Learned estimates of DFT results for real and hypothetical materials (not calculations)

crystal, symmetry, functional, plasma frequency [eV]
Ti2Fe3In, P-3m1, ML-r2SCAN, 3.22
Mg2HfPd9, P4/mmm, ML-r2SCAN, 4.34
NpPd6Au, "P4/mmm, No. 123", ML-r2SCAN, 3.41
Ti6Ca2CO, "Fm-3m, No. 225", ML-r2SCAN, 2.22
ZrIn3WN4, "P-6m2, No. 187", ML-r2SCAN, 4.30
BaScPt2Sn, "I-4m2, No. 119", ML-r2SCAN, 3.44
Hf3AlCu2Ni8, "Cmmm, No. 65", ML-r2SCAN, 3.18
Sc3TiFe8, "R3m, No. 160", ML-r2SCAN, 3.33
Sc16Cu4AsP3S8, P2/m, ML-r2SCAN, 2.48
Rh2CuHf, "Fm-3m, No. 225", ML-r2SCAN, 4.55
La6DyCoSn23, "Immm, No. 71", ML-r2SCAN, 3.33
RhCu2, "P-3m1, No. 164", ML-r2SCAN, 6.37
La3Mg2, "P-3m1, No. 164", ML-r2SCAN, 2.71
Ca8Mg3IrF3, "Aea2, No. 41", ML-r2SCAN, 2.59
Sc12UTa3Rh15, "P-3m1, No. 164", ML-r2SCAN, 3.23
ScNb2Mn9, "C2/m, No. 12", ML-r2SCAN, 1.27
La4Cu3Si, Pmm2, ML-r2SCAN, 2.49
Ca3La3Ga13PtPb3, "P63/mmc, No. 194", ML-r2SCAN, 2.70
Na4Ti8P3Se9, "P63/mcm, No. 193", ML-r2SCAN, 1.62
V2RhSn, "P4/mmm, No. 123", ML-r2SCAN, 3.13
Ba5CaAu3, "P2/m, No. 10", ML-r2SCAN, 1.82
MgCdGe, "P-62m, No. 189", ML-r2SCAN, 2.87
Ti24AlIn3Sb4, "Pmmm, No. 47", ML-r2SCAN, 1.89
BaAl2Zn9RuRh6, "Cmmm, No. 65", ML-r2SCAN, 3.55
Y4NiTc15, "P4/mmm, No. 123", ML-r2SCAN, 3.84
V2Ni9Al, P4/mmm, ML-r2SCAN, 2.27
Ba34Mg14Mo7AsPt2Rh7, P-6m2, ML-r2SCAN+rVV10, 1.24
Sc4IrAu2, "R-3m, No. 166", ML-r2SCAN, 3.01
W23Sn3Bi3, "P4mm, No. 99", ML-r2SCAN+rVV10, 3.36
BaPd2Bi2, "I4/mmm, No. 139", ML-r2SCAN+rVV10, 4.43
La3Pd2Ti4, C2/m, ML-r2SCAN, 1.99
Ir4AgAu4, "I4/mmm, No. 139", ML-r2SCAN, 4.55